Approximate values from a learned model for real and hypothetical materials (not simulated directly).

According to an ML model of the study of adsorption in HSE06 (starting from r²SCAN+rVV10's structures), the (001) surface plane of CuGa (C2/m) has an adsorption energy of H by HSE06 of 0.01 eV. At the ML-RPBE level, the (101) surface plane of Zr5Ag (P4/mmm) shows an adsorption energy of NH by RPBE of -1.82 eV.